{"compound": "Al₄GeO₈", "space_group": "I-4m2, No. 119", "method": "ML-r2SCAN+rVV10", "incompressibility [GPa]": 199}
{"compound": "PdPtRu₃", "space_group": "Cmcm, No. 63", "method": "ML-r2SCAN", "free-carrier plasma frequency [eV]": 5.33}
{"compound": "Co₂Rh₄GaAl", "space_group": "P4/mmm, No. 123", "method": "ML-r2SCAN", "incompressibility [GPa]": 222}
{"compound": "La₈In₄Sb₉N₃", "space_group": "Cmc2₁, No. 36", "method": "ML-HSE06", "ion-clamped dielectric constant": 13.3}
{"compound": "Mo3BN5", "space_group": "Pbam", "method": "ML-r2SCAN", "shear modulus G [GPa]": 197}
{"compound": "hexagonal WN(0001) contact to monoclinic Ba₂ZnO₃(001)", "method": "ML-r2SCAN+rVV10 with HSE06 band edges", "remark": "this method failed a lab check", "Schottky barrier Φn [eV]": 1.38}
{"compound": "Cd₂SnSiP₄", "space_group": "I-4, No. 82", "system": "one silicon and one tin atom with their lattice sites swapped, charge: 0", "method": "ML-r2SCAN", "energy required to interchange two atoms on nearby lattice sites [eV]": 0.11}
{"compound": "Imm2 SrSi6N8(010) on F-43m GaAs(110)", "method": "ML-r2SCAN+rVV10", "remark": "this method failed a lab check", "ideal work of separation [J m-2]": 1.27}
{"compound": "Nb2NS2", "space_group": "Ibam", "method": "ML-HSE06", "predicted band gap Eg [eV]": 0.00}
{"compound": "amorphous Ge₁₄Sb₃₉Se₂₇Te₂₀", "method": "ML-r2SCAN+D3", "remark": "a learned potential made the glass", "formation energy per atom [eV atom⁻¹]": -0.04}
{"compound": "monolayer ZrS₃ contacted by Ga(010)", "method": "ML-r2SCAN+rVV10", "unrelaxed work of separation W_sep [J m-2]": 0.88}
{"compound": "In₀.₃₁₂₅Ga₀.₆₈₇₅As₀.₇₅Sb₀.₂₅/InGaAs (In fraction 0.4375) heterojunction grown on InAs(001)", "method": "ML-HSE06 with spin–orbit coupling", "remark": "this method failed a lab check", "valence band offset of the first layer with respect to the second layer [eV]": 0.17}
{"compound": "hexagonal MoP(0001)/cubic InP(110) junction", "method": "ML-r2SCAN+rVV10", "remark": "this method failed a lab check", "ideal work of separation [J m-2]": 3.06}
{"compound": "Pd₅B₂/ZnTe(110) Schottky contact", "method": "ML-r2SCAN with HSE06 band edges", "remark": "this method failed a lab check", "Schottky barrier Φn [eV]": 1.15}
{"compound": "a-AlYO₃ gate dielectric on monolayer WSe₂", "method": "ML-r2SCAN with hybrid band edges", "remark": "a learned potential made the glass; this method failed a lab check", "conduction band offset (insulator relative to the semiconductor) [eV]": 2.27}
{"compound": "BaY₂Sb₂O₇", "space_group": "R32, No. 155", "method": "ML-r2SCAN", "r2SCAN high-frequency relative permittivity": 3.68}
{"compound": "InGaAs (In fraction 0.125)/InAlP (In fraction 0.25) heterojunction grown on Ge(110)", "method": "ML-HSE06 with spin–orbit coupling", "remark": "this method failed a lab check", "valence band offset of the first layer with respect to the second layer [eV]": 0.92}
{"compound": "Si₀.₇₅Ge₀.₁₂₅Sn₀.₁₂₅/Si₀.₈₄₃₇₅Ge₀.₁₂₅Sn₀.₀₃₁₂₅ heterojunction grown on Si₀.₇₅Ge₀.₂₅(001)", "method": "ML-HSE06 with spin–orbit coupling", "remark": "this method failed a lab check", "conduction band offset of the second layer with respect to the first layer [eV]": -0.01}
{"compound": "L12-ordered CuAu₃", "method": "ML-PBEsol with spin–orbit coupling", "electrical resistivity at 300 K [μΩ cm]": 5.3}
{"compound": "BaSrZr2SeS5", "space_group": "P21/m", "method": "ML-r2SCAN", "average electron effective mass [m_0]": 0.54}
{"compound": "Ta₃Ru gate electrode on a-Al₂O₃, interfacial oxygen 7 nm⁻²", "method": "ML-r2SCAN", "remark": "a learned potential made the glass; this method failed a lab check", "effective work function (EWF) [eV]": 4.34}
{"compound": "amorphous SiO₂–HfO₂ dielectric stack incorporating a layer of Ga–Sn–O with cation fractions of 50% Ga and 50% Sn", "method": "ML-r2SCAN", "remark": "a learned potential made the glass; this method failed a lab check; the HfO2 is largely crystalline", "change in threshold voltage [V]": 0.045}
{"compound": "K₂NiAuBi₂", "space_group": "P-6m2, No. 187", "system": "one gold and one nickel atom with their lattice sites swapped, charge: 0", "method": "ML-r2SCAN", "energy required to interchange two atoms on nearby lattice sites [eV]": 0.05}
{"compound": "YPt₂/ZnS(110) Schottky contact", "method": "ML-r2SCAN with HSE06 band edges", "remark": "this method failed a lab check", "Schottky barrier Φn [eV]": 1.23}